Approximate values: calculated results with some random noise added.

The migration barrier (in all three dimensions) that approximate DFT-r2SCAN assigns to interstitial P ($\mathrm{P_{i}}$) diffusion in wurtzite beryllium monoxide (q = -1) is about 1.37 eV.
Checked the approximate DFT-r2SCAN migration barrier (in all three dimensions) for interstitial Pd ($\mathrm{Pd_{i}}$) diffusion in 3C-carborundum (q = +1, unpaired electrons: 1) and got about 1.92 eV.
The migration barrier (along [0 1 0]) that approximate DFT-r2SCAN assigns to interstitial Ca ($\mathrm{Ca_{i}}$) diffusion in θ-aluminium oxide (q = +2) is 1.15 eV.
For a system consisting of He migration by the interstitial mechanism in Mo (Im-3m, bcc), the approximate DFT-r2SCAN migration barrier (in all three dimensions) is about 0.01 eV.
Applied to Na migration by the interstitial mechanism in Al2O3 (C2/m, θ-phase, charge +1), approximate DFT-HSE06 gives the migration barrier (along [0 1 0]) as about 0.68 eV.
Note on interstitial P ($\mathrm{P_{i}}$) diffusion in α-quartz germanium oxide (q = +5): migration barrier (along [0 0 1]) with approximate DFT-HSE06 is about 2.5 eV.
Modelling Cl migration by the interstitial mechanism in InGaAs2 (P-4m2, ordered zinc-blende, charge +1) with approximate DFT-HSE06, one finds that the migration barrier (within the (0 0 1) plane) is 2.01 eV.
Going by approximate DFT-r2SCAN, the migration barrier (in all three dimensions) for interstitial Ge ($\mathrm{Ge_{i}}$) diffusion in tetragonal strontium titanium oxide (q = +4) should be 0.87 eV.
This section concerns vacancy-assisted diffusion of substitutional Ga on Co sites in hcp cobalt metal, whose migration barrier (in all three dimensions) in approximate DFT-r2SCAN is 0.74 eV.
Approximate DFT-HSE06 predicts the migration barrier (within the (0 0 1) plane) for interstitial Zr ($\mathrm{Zr_{i}}$) diffusion in hexagonal lanthanum(III) oxide (q = +2, unpaired electrons: 2) to be about 1.6 eV.
Note on interstitial Si ($\mathrm{Si_{i}}$) diffusion in α-quartz germanium oxide (q = +4) (remark: The lowest form's or the saddle's largest moves, in the smaller cell and then in HSE06, add up to over 0.8 Å, so HSE06's value is less sure): migration barrier (along [0 0 1]) with approximate DFT-r2SCAN is 1.0 eV.
Turning to vacancy-assisted diffusion of substitutional Ti on Ga sites in zinc-blende gallium monophosphide (q = -2), the approximate DFT-r2SCAN migration barrier (in all three dimensions) amounts to 2.16 eV.
For vacancy-assisted diffusion of substitutional Sn on Ca sites in fluorite-type calcium difluoride (q = 0), the approximate DFT-HSE06 migration barrier (in all three dimensions) is 2.0 eV.
The approximate DFT-r2SCAN number for the migration barrier (along [0 0 1]) of interstitial Au ($\mathrm{Au_{i}}$) diffusion in rutile titanium(IV) oxide (q = +1) is 0.6 eV.
Using approximate DFT-r2SCAN, we find that the migration barrier (within the (-1 0 2) plane) for interstitial Na ($\mathrm{Na_{i}}$) diffusion in monoclinic zirconium oxide (q = +1) is 2.34 eV.
The migration barrier (in all three dimensions) for Te migration by the vacancy mechanism in BAs (F-43m, zinc-blende, on As's site, paired with a vacancy of As, charge -2) (remark: In r2SCAN the search met a form with two or more host atoms on other elements' sites, 8.0 eV under the path's top; The r2SCAN search in 64 sites also met a path whose top is at only about 7.8 eV; The program warned of excitonic_instability at the lowest form or on the highest hop, so an electronic state may not be the lowest), according to approximate DFT-r2SCAN, is 8.75 eV.
With the approximate DFT-r2SCAN functional, the migration barrier (in all three dimensions) for Ni migration by the interstitial mechanism in BN (F-43m, zinc-blende, charge 0) works out to 1.98 eV.
